Estimates, from a fitted model

Columns: ML-estimated forbidden gap [eV]; ML-estimated electronic dielectric constant; ML-estimated average atomic volume [Å³]
Be6S5Cl2: 4.28 4.3 16.8
Cs2Sn0.95In0.1I5.9: 1.20 4.7 44
NaGe2AlSb4: 0.72 14 29
Ni3V5Nd8O24: 0.85 5.3 11.7
La1.5Y1.5Co2S10: 1.26 9 19.9
Ba0.9Sr0.1NaB5O9 [P21/c]: 4.39 2.6 11.7
AlCsP2Se7 [P21/c]: 2.30 5.1 29
SnS0.12Se1.88: 1.22 9 26